Properties predicted by machine learning for real and hypothetical materials (not first-principles results)

With ML-r2SCAN meta-GGA, we obtain for Ba4Zr3 (space group I4/mmm, No. 139) an absorptive part of the interband relative permittivity at 2 eV of 15.3.

With ML-r2SCAN meta-GGA, we obtain for Nb2ZnIn3 (space group P63/mmc) an absorptive part of the interband relative permittivity at 2 eV of 21.0.

Calculations on Ca3PtIn3P2 (space group P-62m, No. 189) with ML-r2SCAN meta-GGA yield an absorptive part of the interband relative permittivity at 2 eV of 19.1.

Calculations on NiCuZn (space group Imm2) with ML-r2SCAN meta-GGA yield an absorptive part of the interband relative permittivity at 2 eV of 15.1.

With ML-r2SCAN meta-GGA, we obtain for AuGe5Se4 (space group I4/mmm, No. 139) an absorptive part of the interband relative permittivity at 2 eV of 38.3.

Calculations on BaCaAuGe3 (space group Fmmm, No. 69) with ML-r2SCAN meta-GGA yield an absorptive part of the interband relative permittivity at 2 eV of 16.4.

With ML-r2SCAN meta-GGA, we obtain for CaRhPtGa2 (space group P4/nmm, No. 129) an absorptive part of the interband relative permittivity at 2 eV of 18.0.

With ML-r2SCAN meta-GGA, we obtain for MnPd5Zn4 (space group Pmmm, No. 47) an absorptive part of the interband relative permittivity at 2 eV of 16.7.

With ML-r2SCAN meta-GGA, we obtain for La2PtCu (space group P21/m, No. 11) an absorptive part of the interband relative permittivity at 2 eV of 11.0.

With ML-r2SCAN meta-GGA, we obtain for LiCeB10 (space group P-421m, No. 113) an absorptive part of the interband relative permittivity at 2 eV of 5.01.

With ML-r2SCAN meta-GGA, we obtain for Y3Zn3Ag2Al (space group P-62m, No. 189) an absorptive part of the interband relative permittivity at 2 eV of 17.6.

Calculations on PtCrO4 (space group Cmmm, No. 65) with ML-r2SCAN meta-GGA yield an absorptive part of the interband relative permittivity at 2 eV of 2.24.

With ML-r2SCAN meta-GGA, we obtain for BaMg3In2 (space group C2/m, No. 12) an absorptive part of the interband relative permittivity at 2 eV of 21.8.

With ML-r2SCAN meta-GGA, we obtain for Y3Ni2B2N3 (space group I4/mmm, No. 139) an absorptive part of the interband relative permittivity at 2 eV of 5.90.

With ML-r2SCAN meta-GGA, we obtain for CaTiBeMo3Ir2 (space group I-4m2, No. 119) an absorptive part of the interband relative permittivity at 2 eV of 25.4.

Calculations on RuMg4 (space group I41/amd) with ML-r2SCAN meta-GGA yield an absorptive part of the interband relative permittivity at 2 eV of 15.6.

Calculations on PdCu4Zn4 (space group I4/mmm, No. 139) with ML-r2SCAN meta-GGA yield an absorptive part of the interband relative permittivity at 2 eV of 4.17.

With ML-r2SCAN meta-GGA, we obtain for Nb3MoRu2 (space group Cmmm, No. 65) an absorptive part of the interband relative permittivity at 2 eV of 42.3.

With ML-r2SCAN meta-GGA, we obtain for LaScNbIr2 (space group I-4m2, No. 119) an absorptive part of the interband relative permittivity at 2 eV of 18.8.

Calculations on Na7SrCa17Pt16 (space group P4/mmm, No. 123) with ML-r2SCAN meta-GGA yield an absorptive part of the interband relative permittivity at 2 eV of 12.3.

Calculations on La2RuGaC (space group P4/mmm, No. 123) with ML-r2SCAN meta-GGA yield an absorptive part of the interband relative permittivity at 2 eV of 17.4.

With ML-r2SCAN meta-GGA, we obtain for Ti4NbMo3 (space group Pmmm, No. 47) an absorptive part of the interband relative permittivity at 2 eV of 18.6.

Calculations on Mn2FeOs (space group F-43m) with ML-r2SCAN meta-GGA yield an absorptive part of the interband relative permittivity at 2 eV of 28.9.

Calculations on Hf3Mn2Rh (space group P4/mmm) with ML-r2SCAN meta-GGA yield an absorptive part of the interband relative permittivity at 2 eV of 20.4.